To the reader: each result here is what a machine-learned model estimates the named functional would give, not a calculation or measurement. Some random noise has been added.

As for Ag(111) on C-ended WC(0001) (tungsten carbide structure) with a sheet density of 1.2e15 S atoms per cm² trapped beneath the film (remark: this method has passed no lab check, and failed one on pairs that react), the relaxed separation energy per unit area with surrogate r2SCAN+rVV10 comes out at 0.8 J/m².
The value we adopt for the surrogate r2SCAN segregation energy (minimum dopant energy over interface sites minus its energy within the semiconductor) of the Ga_Ge substitutional defect at an interface site in the Ti5Si3/Ge(001) stack (remark: an idealized interface) is -0.5 eV.
For Co(0001) on B-type pentoxide-type Ta2O5(100) with Cl at 0.20 monolayer coverage between them (remark: not checked against measurements), surrogate r2SCAN gives the film-substrate work of separation (including relaxation, with the impurity remaining on the surface where it is more stable) as 0.1 J/m².
Here the neutral binding energy (referenced to the two isolated neutral defects, positive if pairing is favoured) for the 1NN complex of substitutional Pd on the Si site with F at an interstitial site in SiO2 is given by surrogate HSE06 as 2.9 eV.
For a system consisting of Ge on the Ti sublattice with C substituting for O as its nearest neighbour in rutile TiO2, the surrogate HSE06 binding energy (energy released when two neutral defects form a neutral pair) is -0.59 eV.
The value we adopt for the surrogate r2SCAN interfacial dopant segregation energy of a substitutional N atom at the buried interface of Y3Au2-covered Si(001) (remark: an idealized interface) is -3.36 eV.
Within surrogate HSE06, the pair stabilization energy (energy saved by combining two neutral defects into a neutral complex) for a defect pair in GeO2 (P42/mnm) with the Mg-on-Ge substitution next to a single Sc interstitial comes to 5.90 eV.
When the nearest-neighbour pair of F at an interstitial site and Au occupying one Al site in zinc-blende AlAs is treated with surrogate HSE06, the pair binding strength (energy by which the neutral pair lies below its separate neutral constituents) is 0.6 eV.
